Learned estimates of DFT results for possibly hypothetical materials.

ML-DFT (r2SCAN) predicts that monoclinic C3Ge3Mg2O14(21-1) surface (P2/c, #13) has an ionization energy of 7.49 eV.
ML-r2SCAN+rVV10 gives melt-quenched amorphous Ta0.65Bi0.3Al0.05Ox (remark: a learned potential made the glass) a density of 7.87 g/cm³.
ML-DFT (r2SCAN) predicts that Mg6Ag3Zn (P21/m) has a plasma frequency of 6.02 eV.
ML-r2SCAN+rVV10 with HSE06 band edges predicts that an Ag(110) [Fm-3m]/SrCaSn(001) [Pnma] stack (remark: this method failed a lab check) has an electron barrier of 0.52 eV.
ML-DD-RSH-CAM gives substitutional lanthanum on the calcium site (La_Ca) in orthorhombic CaGa4Te7 (Pmn2_1, #31) (remark: further charges may be stable) a transition level above valence band (+1/0) of 1.88 eV.
ML-DFT (r2SCAN) predicts that orthorhombic ordered Sr0.75Ba0.25O (Cmmm, #65) has a static dielectric constant of 25.7.
ML-RPBE predicts that the (110) surface of PrFe4Si4 (P42/n) has an adsorption energy of H by RPBE of -0.48 eV.
ML-DFT (r2SCAN) gives tetragonal Cd3P2S2Si (P-4m2, #115) a bulk modulus of 68 GPa.
ML-DFT (r2SCAN) gives the neutral oxygen vacancy (V_O) in monoclinic Nd4O3Se3 (P2/m, #10) (O-rich regime) a formation energy of 6.43 eV.
ML-r2SCAN+rVV10 predicts that dilute-limit Au incorporation in rhombohedral Sb (R-3m, #166) has a heat of solution from its element of 0.64 eV.
ML-DFT (r2SCAN) gives KIr3O6 (Cmcm) an estimated band gap of 0.00 eV.
ML-r2SCAN and r2SCAN+rVV10 predicts that triclinic Sn2H3CPO3Cl2 (P-1, #2) has a static dielectric constant of 11.1.
ML-DFT (r2SCAN) gives orthorhombic Mg2Sc(011) surface (Cmcm, #63) an adsorption energy of Cl by r2SCAN of -2.80 eV.
ML-hybrid DFT (HSE06) predicts that monoclinic BiCoO6Sr2 (P2_1/c, #14) has an electronic permittivity of 5.60.
ML-DFT (r2SCAN) gives orthorhombic InS6Y3 (Cmc2_1, #36) a hole mass of 1.03 m_e.
ML-r2SCAN+rVV10 predicts that CoAl(110) on Ti-ended TiB2(0001) (aluminium diboride structure) (remark: this method failed a lab check) has a work of separation of 4.91 J/m².
ML-DFT (r2SCAN) predicts that orthorhombic K2SnZn (Cmcm, #63) has a hole mass of 0.96 m_e.
ML-r2SCAN+rVV10 with HSE06 band edges gives a film of RbCl(110) [Fm-3m] on BaTiO3(11-20) [R3m] a valence offset (film less substrate) of -1.08 eV.
ML-DFT (r2SCAN) predicts that cubic As6Ga8GeTe (F-43m, #216) has a mean lattice thermal conductivity with one isotope of each element at 300 K by the Boltzmann equation in r2SCAN of 20.4 W/(m K).
ML-DFT (r2SCAN) gives Sr4PbO6 (R-3c) a bulk modulus of 90 GPa.
ML-r2SCAN+rVV10 predicts that C6H14BrAgO (P21) has an estimated band gap of 4.19 eV.
ML-hybrid DFT (HSE06) predicts that monoclinic Br3GaK2O4S (P2_1/m, #11) has an electronic permittivity of 2.53.
ML-r2SCAN+rVV10 with HSE06 band edges gives a Co(10-10) contact to 1L arsenene (remark: this method failed a lab check) an electron barrier of 0.82 eV.
ML-r2SCAN+rVV10 predicts that orthorhombic H36N2O32 (Cmc2_1, #36) has a hole mass of 29.2 m_e.
ML-r2SCAN with HSE06 band edges predicts that substitutional nitrogen on the phosphorus site (N_P) in orthorhombic Cd2GeP4 (Pnma, #62) (under the most favorable growth conditions for the defect) (remark: further charges may be stable) has a formation energy with Fermi level in mid gap of 1.83 eV.
ML-DFT (r2SCAN) gives a crystalline Ga3Bi electrode on amorphous ZrO2, with 7 O/nm² at the interface (remark: a learned potential made the glass) a unrelaxed work of separation of 2.81 J/m².
ML-DFT (r2SCAN) gives monoclinic CsGaHgSe3 (C2/c, #15) an electronic permittivity by r2SCAN of 5.72.
ML-hybrid DFT (HSE06) gives hexagonal Ca3O5Si (P6_3mc, #186) an estimated band gap of 4.31 eV.
ML-DFT (r2SCAN) predicts that the neutral nitrogen vacancy (V_N) in monoclinic N6TaZr5 (C2/m, #12) (N-rich regime) has a formation energy of 2.76 eV.
ML-RPBE gives orthorhombic O3SbYb(111) surface (Ibca, #73) an adsorption energy of CH3 by RPBE of 0.63 eV.
ML-r2SCAN+rVV10 gives melt-quenched amorphous Si0.52Zn0.27Al0.16La0.05Ox (remark: a learned potential made the glass) a Young's modulus of 76 GPa.
ML-hybrid DFT (HSE06) gives triclinic BeF4Zn (P1, #1) an electronic permittivity of 1.88.